Formula; Space group; System; Method; Remark; E_form (EF at midgap) [eV]
Zn3Al2Se6; R3; Zn vacancy, in the growth that favours it most; ML-r2SCAN+rVV10 with HSE06 band edges; further charges may be stable; 0.7
Ba2GeSb4S10; P42/mbc; Na on Ba's site, in the growth that favours it most; ML-r2SCAN+rVV10 with HSE06 band edges; further charges may be stable; 0.2
ZnFe2O4; Fd-3m; Fe-site Mg (Mg_Fe), Δμ at the growth limit of lowest defect ΔHf; ML-r2SCAN with HSE06 band edges; further charges may be stable; 0.6
Al11O15N; P1; O-site Sb (Sb_O), Δμ at the growth limit of lowest defect ΔHf; ML-r2SCAN with HSE06 band edges; further charges may be stable; 5.8
ScAlN2; Pmc21; Sc-site Fe (Fe_Sc), Δμ at the growth limit of lowest defect ΔHf; ML-r2SCAN with HSE06 band edges; further charges may be stable; 0.5
KLiTe; Pnma; Li-site Tb (Tb_Li), Δμ at the growth limit of lowest defect ΔHf; ML-r2SCAN+rVV10 with HSE06 band edges; further charges may be stable; 0.9
NaCdSb; P4/nmm; Sb-site F (F_Sb), Δμ at the growth limit of lowest defect ΔHf; ML-r2SCAN+rVV10 with HSE06 band edges; further charges may be stable; 1.5
AlTeF; I41/acd; F on the Te site (F_Te), Δμ at the growth limit of lowest defect ΔHf; ML-r2SCAN with HSE06 band edges; further charges may be stable; 1.8